Neural-network predictions for known or invented materials (not simulated directly)

Task: estimate the ML-r2SCAN+rVV10 result for orthorhombic C₁₂H₉ScO₆ (space group #26).
Answer: effective mass (holes) 5.7 m_0

Q: What does ML-r2SCAN give for orthorhombic Sn₃IrSc₄ (space group #25)?
A: The intraband plasma frequency is 2.93 eV.

Q: What does ML-r2SCAN give for crystalline IrZrN₂/zirconia (remark: a learned potential made the glass; this method failed a lab check)?
A: The Φ_m,eff is 4.05 eV.

Task: estimate the ML-r2SCAN result for largely disordered Ni₃W/alumina (remark: a learned potential made the glass).
Answer: unrelaxed W_ad 2.19 J m⁻²

Q: What does ML-G0W0 with spin-orbit coupling give for monoclinic Ca₃Na₅K₄P₅ (space group #4)?
A: The predicted band gap is 2.12 eV.

Q: What does ML-r2SCAN give for La2Ni5Ge12Bi (space group Im-3)?
A: The predicted band gap is 0.00 eV.

Task: estimate the ML-r2SCAN+rVV10 result for Sr7NiSn8O24 (space group P4mm).
Answer: K_0 171 GPa

Q: What does ML-r2SCAN+rVV10 give for the iron diselenide (001) [Pnnm]/palladium sulfide (101) [P4₂/m] interface, lattice match 2 (remark: this method failed a lab check)?
A: The interfacial work of separation is 1.33 J m⁻².

Q: What does ML-HSE06 give for InY3N4 (space group I-42m)?
A: The predicted band gap is 2.35 eV.

Task: estimate the ML-r2SCAN+rVV10 result for a-Ag₁₆Se₇₅S₉ (at.%) (remark: a learned potential made the glass).
Answer: dens. 5.01 g/cc

Task: estimate the ML-r2SCAN+U result for orthorhombic CoGd₃O₆ (space group #36) (remark: without LO-TO splitting).
Answer: top zone-centre optical mode 639 cm⁻¹

Q: What does ML-r2SCAN+rVV10 give for a-La₄₀Sb₃₈Se₁₁S₁₁ (at.%) (remark: a learned potential made the glass)?
A: The Young's modulus is 46.4 GPa.

Q: What does ML-r2SCAN give for BaTi/hafnium silicate (remark: a learned potential made the glass)?
A: The unrelaxed W_ad is 2.52 J m⁻².

Q: What does ML-r2SCAN give for cubic Rh₄MnY (space group #216)?
A: The intraband plasma frequency is 3.83 eV.

Q: What does ML-r2SCAN give for monoclinic Ba₃As₂F₄ (space group #13)?
A: The shear modulus of elasticity is 19.7 GPa.

Task: estimate the ML-r2SCAN+rVV10 with HSE06 band edges result for P-43m Cu3NbSe4(110) on Pmc21 ScAlN2(010) [wurtzite (10-10)].
Answer: valence band discontinuity ΔE_v (positive if higher in Cu₃NbSe₄) 0.26 eV

Task: estimate the ML-r2SCAN result for rhombohedral In₂PdRu₂Hf (space group #166).
Answer: K_0 173 GPa

Task: estimate the ML-r2SCAN result for orthorhombic La₄FeGe₂IrC₂ (space group #62).
Answer: K_0 80 GPa

Q: What does ML-r2SCAN+rVV10 give for triclinic N₃₄H₂₆ (space group #2)?
A: The effective mass (holes) is 13.9 m_0.

Task: estimate the ML-r2SCAN+U result for rhombohedral TiCu₂O₄ (space group #148).
Answer: K_0 119 GPa

Q: What does ML-r2SCAN give for orthorhombic Ta₂HfC₃ (space group #71)?
A: The formation energy per atom is -0.85 eV per atom.

Q: What does ML-r2SCAN give for trigonal Bi₄Cu₄Ca₃ (space group #164)?
A: The intraband plasma frequency is 2.77 eV.

Q: What does ML-r2SCAN give for monoclinic AcTl₂K₃O₆ (space group #12)?
A: The ε_∞ is 4.27.

Q: What does ML-PBEsol+SOC give for Ta2Si (space group I4/mcm)?
A: The electron-phonon resistivity at 300 K is 43.2 μΩ cm.

Task: estimate the ML-r2SCAN0 result for cubic Sr₃GeO₅ (space group #215) (remark: without LO-TO splitting).
Answer: top zone-centre optical mode 779 cm⁻¹

Q: What does ML-r2SCAN+U+rVV10 give for monoclinic Mn₂Sb₃O₆Br (space group #13)?
A: The m_e* is 0.95 m_0.

Task: estimate the ML-HSE06 result for a Sᵢ center in tetragonal C₁₂H₂₀S₆ (space group #88) (remark: further charges may be stable).
Answer: E(0/+) - E_VBM 0.59 eV

Task: estimate the ML model of the study of a defect (r2SCAN, against HSE06's band edges) result for Ge on P's site in GaP (space group F-43m) (remark: further charges may be stable).
Answer: E_f(defect) at E_F = (E_V + E_C)/2 for the most favorable chemical potentials 0.33 eV

Task: estimate the ML-r2SCAN result for monoclinic Bi₅PS₆ (space group #12).
Answer: shear modulus of elasticity 18.9 GPa

Task: estimate the ML-r2SCAN+rVV10 result for an orthorhombic Rh₂ScSi(011) slab (space group #63).
Answer: electron work function 4.11 eV

Task: estimate the ML-r2SCAN result for tetragonal Cu₃Sb₂As₄O₁₈ (space group #87).
Answer: K_0 110 GPa

Task: estimate the ML-r2SCAN result for the a-SiO₂/a-HfO₂ heterostructure with a ternary oxide interlayer of 75 cation% Tb and 25 cation% Tm (remark: a learned potential made the glass; this method failed a lab check; the HfO2 is largely crystalline).
Answer: gate threshold voltage shift -0.371 V